{"formula": "InAs–In0.1875Ga0.8125As0.6875Sb0.3125 heterointerface on InP(001)", "xc": "ML-HSE06 + SOC", "remark": "this method failed a lab check", "conduction-band offset (second layer minus the first layer) [eV]": 0.41}
{"formula": "GaAs0.1875Sb0.8125/In0.4375Ga0.5625As0.125Sb0.875 on In0.75Al0.25As(001)", "xc": "ML-HSE06 + SOC", "remark": "this method failed a lab check", "conduction-band offset (second layer minus the first layer) [eV]": -0.06}
{"formula": "GaAs–In0.375Al0.625P heterointerface on AlAs(001)", "xc": "ML-HSE06 + SOC", "remark": "this method failed a lab check", "conduction-band offset (second layer minus the first layer) [eV]": 0.06}
{"formula": "AlSb/GaAs0.875Sb0.125 on InP(001)", "xc": "ML-HSE06 + SOC", "remark": "this method failed a lab check", "conduction-band offset (second layer minus the first layer) [eV]": -0.64}
{"formula": "Al0.875Ga0.125As–GaAs0.8125P0.1875 heterointerface on AlAs0.4375P0.5625(001)", "xc": "ML-HSE06 + SOC", "remark": "this method failed a lab check", "conduction-band offset (second layer minus the first layer) [eV]": 0.22}
{"formula": "Cd0.125Zn0.875O–Mg0.3125Zn0.6875O heterointerface on ZnO(0001)", "xc": "ML-HSE06 + SOC", "remark": "this method failed a lab check", "conduction-band offset (second layer minus the first layer) [eV]": 0.75}
{"formula": "In0.125Al0.875As0.3125P0.6875–In0.125Al0.5625Ga0.3125As heterointerface on GaAs0.875P0.125(001)", "xc": "ML-HSE06 + SOC", "remark": "this method failed a lab check", "conduction-band offset (second layer minus the first layer) [eV]": 0.37}
{"formula": "CdTe/Hg0.5625Mg0.4375Te on Zn0.1875Cd0.8125Te(001)", "xc": "ML-HSE06 + SOC", "remark": "this method failed a lab check", "conduction-band offset (second layer minus the first layer) [eV]": -0.29}
{"formula": "Al0.4375Ga0.5625Sb/In0.3125Al0.6875Sb on InP(001)", "xc": "ML-HSE06 + SOC", "remark": "this method failed a lab check", "conduction-band offset (second layer minus the first layer) [eV]": -0.11}
{"formula": "Hg0.6875Cd0.3125Te–CdSe0.0625Te0.9375 heterointerface on AlP(110)", "xc": "ML-HSE06 + SOC", "remark": "this method failed a lab check", "conduction-band offset (second layer minus the first layer) [eV]": 0.47}
{"formula": "In0.125Al0.3125Ga0.5625As/Al0.5Ga0.5As0.8125P0.1875 on GaAs(001)", "xc": "ML-HSE06 + SOC", "remark": "this method failed a lab check", "conduction-band offset (second layer minus the first layer) [eV]": 0.10}
{"formula": "GaAs0.1875Sb0.8125–In0.1875Al0.3125Ga0.5P heterointerface on GaAs(001)", "xc": "ML-HSE06 + SOC", "remark": "this method failed a lab check", "conduction-band offset (second layer minus the first layer) [eV]": -0.07}
{"formula": "AlAs–In0.5625Ga0.4375As0.375P0.625 heterointerface on Ge(110)", "xc": "ML-HSE06 + SOC", "remark": "this method failed a lab check", "conduction-band offset (second layer minus the first layer) [eV]": -0.14}
{"formula": "In0.3125Ga0.6875As/In0.5625Ga0.4375As0.875P0.125 on GaAs(001)", "xc": "ML-HSE06 + SOC", "remark": "this method failed a lab check", "conduction-band offset (second layer minus the first layer) [eV]": -0.05}
{"formula": "GaAs0.9375P0.0625–Si0.6875Ge0.3125 heterointerface on GaAs(001)", "xc": "ML-HSE06 + SOC", "remark": "this method failed a lab check", "conduction-band offset (second layer minus the first layer) [eV]": -0.42}
{"formula": "In0.5Ga0.5As0.0625Sb0.9375–In0.75Al0.25Sb heterointerface on GaAs(001)", "xc": "ML-HSE06 + SOC", "remark": "this method failed a lab check", "conduction-band offset (second layer minus the first layer) [eV]": 0.01}
{"formula": "GaAs0.0625Sb0.9375–Al0.75Ga0.25As heterointerface on AlAs0.625P0.375(001)", "xc": "ML-HSE06 + SOC", "remark": "this method failed a lab check", "conduction-band offset (second layer minus the first layer) [eV]": 0.07}
{"formula": "GaP/In0.75Al0.25P on GaAs0.875P0.125(001)", "xc": "ML-HSE06 + SOC", "remark": "this method failed a lab check", "conduction-band offset (second layer minus the first layer) [eV]": 0.15}
{"formula": "In0.3125Al0.6875P–In0.5Al0.4375Ga0.0625P heterointerface on Ge(110)", "xc": "ML-HSE06 + SOC", "remark": "this method failed a lab check", "conduction-band offset (second layer minus the first layer) [eV]": 0.10}
{"formula": "In0.1875Ga0.8125As0.6875P0.3125–AlAs0.5625P0.4375 heterointerface on GaAs0.4375P0.5625(110)", "xc": "ML-HSE06 + SOC", "remark": "this method failed a lab check", "conduction-band offset (second layer minus the first layer) [eV]": -0.26}
{"formula": "In0.5Al0.0625Ga0.4375As/MgS0.25Se0.75 on Hg0.4375Mg0.5625Se(001)", "xc": "ML-HSE06 + SOC", "remark": "this method failed a lab check", "conduction-band offset (second layer minus the first layer) [eV]": 1.06}
{"formula": "In0.4375Ga0.5625As–Al0.875Ga0.125As0.875Sb0.125 heterointerface on AlAs0.75Sb0.25(001)", "xc": "ML-HSE06 + SOC", "remark": "this method failed a lab check", "conduction-band offset (second layer minus the first layer) [eV]": 0.64}
{"formula": "In0.25Al0.4375Ga0.3125N/Al0.375Ga0.625N on AlN(0001)", "xc": "ML-HSE06 + SOC", "remark": "this method failed a lab check", "conduction-band offset (second layer minus the first layer) [eV]": 0.76}
{"formula": "Zn0.375Cd0.625Se–In0.875Ga0.125As heterointerface on InAs(001)", "xc": "ML-HSE06 + SOC", "remark": "this method failed a lab check", "conduction-band offset (second layer minus the first layer) [eV]": -0.45}